Estimates, from a fitted model

Columns: ML-estimated volume per atom [Å³]; ML-estimated bulk modulus [gigapascals]; ML-estimated T_m [K]
Ba4IrO6: 17.22, 93, 1778
Zr0.9Sc0.1O1.9174: 11.48, 185, 2431
CaNa2Nb2O7: 12.72, 99, 1589
Fe2.55Ru0.45Si: 11.62, 188, 1634
BaAsH3S4: 20.5, 20.1, 778
P5Pb2S12 (P2/c): 22.7, 26.2, 904
Ag2P2H10C4O7F: 10.37, 19.6, 484
MnCr2Se4: 21.0, 71, 1443
Sn2NbTb2: 24.6, 83, 1934
LiCd: 18.34, 36.6, 794
Sr2Cu(LaO3)2: 14.86, 105, 1997
Na2MoLi6C4O11: 11.18, 39.5, 917
Hg3H4Se2O11 (C2/c): 12.37, 47.8, 643
PtH8C4Cl2: 11.28, 12.3, 356
Br5MoORb2: 31.0, 12.0, 665
YCo2.97Pd0.03NiB: 12.48, 172, 1607
Br3C4H4InN2 (C2/c): 16.91, 10.0, 526
Rb2NaZn2H5Hf4O14: 12.34, 71, 1280
Sr5P3H: 26.6, 43.6, 1554
Cu3Sn2Si3P6: 18.31, 87, 1171
Er4Rh13C4: 13.95, 210, 1834
Rb2Dy3Br11: 35.3, 14.2, 941
Li6Si2O: 13.33, 41.7, 1136
CoMo2Se4 (C2/m): 18.15, 77, 1295